Predictions of a model fitted to DFT for materials that may not exist (not simulated directly).

With ML-DFT (r2SCAN), we obtain for tetragonal Hf2TiN4 [I-42d] a vibrational contribution to the free energy at 100 K of 69 meV atom⁻¹.
With ML-r2SCAN+U, we obtain for triclinic CaInF6 [P-1] a vibrational contribution to the free energy at 100 K of 39 meV atom⁻¹.
Calculations on NaAgTe [Pnma] with ML-r2SCAN+rVV10 yield a vibrational contribution to the free energy at 100 K of 8 meV atom⁻¹.
Calculations on Nb2O5 [P21/c] with ML-DFT (r2SCAN) yield a vibrational contribution to the free energy at 100 K of 71 meV atom⁻¹.